Calculated results with some random noise added

* 4H-SiC [P63mc], O on C's site next to P on Si's site: approximate HSE06 binding energy (positive if they attract) (O_C(+1) + P_Si(+1) → O_C–P_Si(+2)) 0.18 eV
* o-hafnium(IV) oxide [Pca2_1, #29], H interstitial defect adjacent to a H interstitial defect: approximate HSE06 binding energy (positive if they attract) (H_i(+1) + H_i(+1) → H_i–H_i(+2)) -0.28 eV